Estimates for ideal, clean interfaces

Q: What does ML-estimated r2SCAN+rVV10 give for a film of trigonal ZrSe₂(0001) on hexagonal WS₂(0001)?
A: The ideal work of separation is 0.29 J/m².

Task: estimate the ML-estimated r2SCAN+rVV10 result for a film of orthorhombic Y₃Ge₅(001) on AlB2-type YbSi₂(11-21).
Answer: ideal work of separation 1.73 J/m²

Task: estimate the ML-estimated r2SCAN+rVV10 result for a film of cubic Laves phase PrMg₂(110) on rhombohedral RbNdS₂(10-14) (remark: this method failed a lab check: work of separation).
Answer: ideal work of separation 0.88 J/m²

Task: estimate the ML-estimated r2SCAN+rVV10 result for a film of hexagonal Y₅Ge₃(0001) on body-centered cubic Ta(110).
Answer: ideal work of separation 3.04 J/m²